Estimated by a model fitted to DFT

germanium selenide (100) [Pnma] deposited on barium chloride (001) [Pnma]
functional: ML-r2SCAN+rVV10
work of separation: 0.3 J/m^2

Cmcm TiSi2(021) on P63/mmc Ti(10-11)
functional: ML-r2SCAN+rVV10
work of separation: 4.2 J/m^2

Pm-3m NbRh3(100) on P-6m2 ZrTe(10-10)
functional: ML-r2SCAN+rVV10
work of separation: 2.6 J/m^2

RbHoS2(0001) [R-3m] deposited on neodymium oxide (0001) [P-3m1]
functional: ML-r2SCAN+rVV10
work of separation: 0.2 J/m^2

holmium(10-11) [P63/mmc] deposited on tantalum diboride (0001) [P6/mmm]
functional: ML-r2SCAN+rVV10
work of separation: 4.3 J/m^2

germanium telluride (11-20) [R3m] deposited on silver aluminum sulfide (101) [I-42d]
functional: ML-r2SCAN+rVV10
work of separation: 0.7 J/m^2

R3m BaTiO3(11-20) on P41212 SiO2(100)
functional: ML-r2SCAN+rVV10
work of separation: 3.2 J/m^2

cobalt disilicide (110) [Fm-3m] deposited on rhodium(III) oxide (100) [Pbcn]
functional: ML-r2SCAN+rVV10
remark: this method failed a lab check: work of separation
work of separation: 3.2 J/m^2

thulium(0001) [P63/mmc] deposited on BaAgP(0001) [P63/mmc]
functional: ML-r2SCAN+rVV10
remark: this method failed a lab check: work of separation
work of separation: 1.3 J/m^2

HoTl(111) [Pm-3m] deposited on SrMg2As2(0001) [P-3m1]
functional: ML-r2SCAN+rVV10
remark: this method failed a lab check: work of separation
work of separation: 1.3 J/m^2

copper(100) [Fm-3m] deposited on scandium disilicate (110) [C2/m]
functional: ML-r2SCAN+rVV10
remark: this method failed a lab check: work of separation
work of separation: 0.8 J/m^2

niobium monoboride (111) [Cmcm] deposited on lithium(110) [Im-3m]
functional: ML-r2SCAN+rVV10
work of separation: 2.2 J/m^2

iron(110) [Im-3m] deposited on barium hydride (001) [Pnma]
functional: ML-r2SCAN+rVV10
remark: this method failed a lab check: work of separation
work of separation: 1.2 J/m^2

MgBe2N2(0001) [P-3m1] deposited on carbon(100) [Fd-3m]
functional: ML-r2SCAN+rVV10
work of separation: 1.7 J/m^2

gold(III) oxide (010) [Fdd2] deposited on KErS2(0001) [R-3m]
functional: ML-r2SCAN+rVV10
work of separation: 0.8 J/m^2

Ba3In2O6(001) [I4/mmm] deposited on tin(IV) fluoride (001) [I4/mmm]
functional: ML-r2SCAN+rVV10
work of separation: 0.4 J/m^2